Neither calculated nor measured, every value below is a machine-learned model's estimate of what the named method would find. Some random noise has been added.

The estimated HSE06 value of the complex binding energy (sum of the two neutral formation energies minus that of the neutral pair) for the S_i defect and substitutional Te on the C site in adjacent positions in the 3C-SiC lattice is 1.96 eV.
At the estimated HSE06 level, the defect-pair binding energy (all species neutral, positive for attraction) for the P monovacancy adjacent to substitutional Cl on the P site in zinc-blende InP is 1.56 eV.
When a single N interstitial in the first coordination shell of an interstitial Pd atom in rutile SnO2 is treated with estimated HSE06, the pair stabilization energy (energy saved by combining two neutral defects into a neutral complex) is 3.2 eV.
The estimated HSE06 functional places the binding energy (cost of moving the two defects far apart, all species neutral) for Bi on the O sublattice directly beside one Li atom in an interstitial position in fluorite CeO2 at 1.8 eV.
Turning to the nearest-neighbour configuration of the V_Te defect and substitutional Li on the Cd site in zinc-blende CdTe, the estimated HSE06 pair binding strength (energy by which the neutral pair lies below its separate neutral constituents) amounts to 1.76 eV.
